Estimates, from a fitted model

ML-estimated refractive index:
Ni(HS)2: 2.39
Sr2O3CF2: 1.59
Ca$_{0.8}$Cd$_{0.2}$CO$_{3}$: 1.66
AgBiS2O8 (P-3m1): 1.86
CsTiAlS$_{4}$: 2.15
Rb$_{2}$CrS$_{4}$: 2.16
KZr2GdF12: 1.43
NaEuTiO$_{4}$: 2.02